Within ML-r2SCAN+U and HSE06, La2GaMoO6 in #14 is found to have a low-frequency dielectric constant of 22. clinopyroxene SrMnGe2O6 was studied in ML-r2SCAN+U, with HSE06's ε∞, where its low-frequency dielectric constant equals 10. Within ML-r²SCAN, K2TiW3O12 in #2 is found to have a low-frequency dielectric constant of 30. Within ML-r2SCAN and r2SCAN+rVV10, SbOF3 in #2 is found to have a low-frequency dielectric constant of 5.4. Al3AsP2 in #36 was studied in ML-r²SCAN, where its low-frequency dielectric constant equals 10. Sr2ZnTeS5 in #36 was studied in ML-HSEsol, where its low-frequency dielectric constant equals 33. SrSnTeO6 in #149 was studied in ML-r²SCAN, where its low-frequency dielectric constant equals 9. Within ML-r2SCAN and r2SCAN+rVV10, K2NaScAs2 in Ibam is found to have a low-frequency dielectric constant of 11. InAl4As5 in #5 was studied in ML-r2SCAN and r2SCAN+rVV10, where its low-frequency dielectric constant equals 11. YCuF6 in #148 was studied in ML-r2SCAN and HSE06, where its low-frequency dielectric constant equals 7. Within ML-r²SCAN, CaGa2B2O7 in #2 is found to have a low-frequency dielectric constant of 9. Within ML-r2SCAN and r2SCAN+rVV10, C19H10ClNO4 in Cc is found to have a low-frequency dielectric constant of 4.3. Within ML-HSE, BiTaO4 in #8 is found to have a low-frequency dielectric constant of 51. Li3SrCaPAs4 in #4 was studied in ML-r²SCAN, where its low-frequency dielectric constant equals 15. Within ML-r2SCAN+rVV10, with HSE06's ε∞, FeS in #40 is found to have a low-frequency dielectric constant of 11. Pb2HfSnO6 in #160 was studied in ML-HSE, where its low-frequency dielectric constant equals 78. Within ML-r²SCAN, IrSbS in #198 is found to have a low-frequency dielectric constant of 19. Within ML-r2SCAN and PBEsol+U, ε-Tm2S3 is found to have a low-frequency dielectric constant of 15. MgRuSbO6 in #102 was studied in ML-r²SCAN, where its low-frequency dielectric constant equals 17. Li10Mg4O9 in P42/nmc was studied in ML-r2SCANh, where its low-frequency dielectric constant equals 8. Within ML-r2SCAN and r2SCAN+rVV10, HfSnS4 in #10 is found to have a low-frequency dielectric constant of 25. Mg6SnO8 in #225 was studied in ML-r2SCAN0, where its low-frequency dielectric constant equals 9. Within ML-r2SCAN and r2SCAN+rVV10, C8H16Hg2N8Zn in #12 is found to have a low-frequency dielectric constant of 4.6. Within ML-r2SCANh, Ag2CdSe4 in #88 is found to have a low-frequency dielectric constant of 19. Mg2SeO5 in #15 was studied in ML-r²SCAN, where its low-frequency dielectric constant equals 9. Within ML-r2SCANh, Hf3Co4Hg3B6P4O32 in R-3 is found to have a low-frequency dielectric constant of 10. CoSb2F12 in #2 was studied in ML-r2SCAN+U+rVV10 and HSE06, where its low-frequency dielectric constant equals 4.5. K5HF4 in #166 was studied in ML-r²SCAN, where its low-frequency dielectric constant equals 6.4. Ce7Ti10Mn2SnO40 in #13 was studied in ML-r²SCAN, where its low-frequency dielectric constant equals 44. Lu2O2(O2) in Fmmm was studied in ML-HSE, where its low-frequency dielectric constant equals 11. Within ML-r²SCAN, YTaO4 in #62 is found to have a low-frequency dielectric constant of 23. MgTa2O6 in #60 was studied in ML-r²SCAN, where its low-frequency dielectric constant equals 19.